These calculated values have been blurred a little, so none is exact

diamond cubic Si (Fd-3m), phosphorus substituting for silicon next to phosphorus replacing a silicon atom by approximate HSE06 => neutral-state association energy 0.08 eV
wurtzite AlN (P63mc), Zr occupying one Al site adjacent to the V_N defect by approximate HSE06 => complex binding energy for total charge +3 -0.52 eV
monoclinic HfO2, nearest-neighbour configuration of substitutional C on the O site and La occupying one Hf site by approximate HSE06 => binding energy when E_F lies at mid-gap 1.39 eV
zinc-blende SiGe, Sb on the Si sublattice and B on the Si sublattice side by side, an ordered alloy by approximate HSE06 (remark: B_Si(-1) can rearrange into a lower defect) => binding energy in the neutral charge state 1.51 eV
h-BN (P63/mmc), complex of a single C atom replacing N and the Al-on-B substitution at nearest-neighbour separation by approximate HSE06 => complex binding energy, Al_B(0) + C_N(-1) → Al_B–C_N(-1) -0.03 eV
baddeleyite (ZrO2), Ga on Zr's site next to interstitial F by approximate HSE06 (remark: F_i can rearrange into a lower defect) => binding energy for E_F pinned at the conduction band's bottom 0.43 eV
rutile SnO2, Ga on Sn's site next to Ga on Sn's site by approximate HSE06 => pair binding energy for a Fermi level at the conduction band's bottom -0.72 eV
alpha-Al2O3 (R-3c), single Ti atom replacing Al immediately neighbouring C on the O sublattice by approximate HSE06 => binding energy (positive if they attract) (C_O(0) + Ti_Al(+1) → C_O–Ti_Al(+1)) 0.72 eV
bixbyite In2O3 (Ia-3), Si atom occupying an In site next to Si substituting for In by approximate HSE06 => binding energy (positive if they attract) (Si_In(+1) + Si_In(+1) + h⁺ → Si_In–Si_In(+3)) 0.71 eV
zinc-blende GaAs, Ga on As's site next to interstitial H by approximate HSE06 => binding energy in the neutral charge state 2.13 eV
wurtzite GaN, complex of C in place of one N atom and a Si atom occupying a Ga site by approximate HSE06 => binding energy (positive if they attract) (C_N(0) + Si_Ga(+1) → C_N–Si_Ga(+1)) -0.45 eV
zinc-blende InP (F-43m), single C atom replacing P in the first coordination shell of substitutional Zn on the In site by approximate HSE06 => fixed-charge binding energy for C_P(-1) + Zn_In(-1) → C_P–Zn_In(-2) -0.46 eV
zinc-blende CdTe, single Te vacancy directly beside In substituting for Cd by approximate HSE06 => binding energy of the +3 complex -0.79 eV
wurtzite ZnO, Na-on-Zn substitution as a nearest neighbour of a vacancy on the Zn sublattice by approximate HSE06 (remark: a level of Na_Zn may be missing) => binding energy (positive if they attract) (Na_Zn(-1) + v_Zn(-2) → Na_Zn–v_Zn(-3)) -1.04 eV
bulk 2H-WS2, first-neighbour pair formed by the S vacancy and a single N atom replacing S by approximate HSE06 => binding energy at E_F = mid-gap -0.23 eV
rhombohedral LaAlO3, nearest-neighbor pair of an O vacancy and a vacancy on the Al site by approximate HSE06 => binding energy for all-neutral constituents 6.27 eV
HfZrO4 (Pc), substitutional La on the Zr sublattice next to a La atom occupying a Zr site, an ordered alloy by approximate HSE06 (remark: La_Zr–La_Zr(+1) has rearranged away from the named sites; the host may rearrange around La_Zr–La_Zr(+1); a lower state of La_Zr–La_Zr(+1) may be missing; the host may rearrange around La_Zr(+2)) => binding energy with the Fermi level at the host's own trapped hole's level 0.57 eV
orthorhombic Si2N2O, C_N-P_Si complex by approximate HSE06 => equilibrium binding energy at mid-gap 1.64 eV
beta-Ga2O3, substitutional S on the O sublattice next to an O_i interstitial by approximate HSE06 (remark: S_O–O_i(+4) can rearrange into a lower defect; S_O–O_i(+4) may not be converged; the host may rearrange around S_O–O_i(+4); S_O(+4) may not be converged; the host may rearrange around S_O(+4)) => binding energy (positive if they attract) (S_O(+4) + O_i(0) → S_O–O_i(+4)) 1.18 eV
4H-SiC, one Mg atom in place of a host Si atom and a single Si vacancy on neighbouring sites by approximate HSE06 (remark: Mg_Si–v_Si can rearrange into a lower defect; v_Si can rearrange into a lower defect) => binding energy at E_F = the valence band's top 1.41 eV
InGaZnO4 (P2/m), nearest-neighbour configuration of W substituting for In and the Zn vacancy, an ordered alloy by approximate HSE06 (remark: the host may rearrange around v_Zn(0)) => binding energy (positive if they attract) (between neutral defects) 4.63 eV